Within ML-r2SCAN, Mn4N3 (I4/mmm) is found to have a formation energy of -0.56 eV/atom.
The F_O defect in beta-beryllia (in the growth limit that most favours this defect) was studied in ML-r²SCAN with HSE06 band edges (remark: further charges may be stable), where its formation energy with Fermi level in mid gap equals 0.56 eV.
Within ML-r²SCAN with HSE06 band edges, YAg on AlAs(001) (remark: this method failed a lab check) is found to have an electron barrier of 0.39 eV.
Within ML-r2SCAN, AlGaY4Zn2 (R-3m, no. 166) is found to have a formation energy of -0.49 eV/atom.
La3Te6Y (R-3m, no. 166) was studied in ML-r²SCAN+rVV10, where its estimated band gap equals 1.45 eV.
Within ML-r²SCAN+rVV10 with HSE06 band edges, I-42m Zr3GeO8(001) on P63/mmc YSF(0001) is found to have a valence offset (film less substrate) of -1.87 eV.
amorphous SiO2/HfO2 with an oxide layer of 75% Lu and 25% Po was studied in ML-r2SCAN (remark: a learned potential made the glass; this method failed a lab check; the HfO2 is largely crystalline), where its threshold shift equals -0.614 V.
C3InLiSi2 (Cmc21, no. 36) was studied in ML-r2SCAN, where its estimated band gap equals 2.12 eV.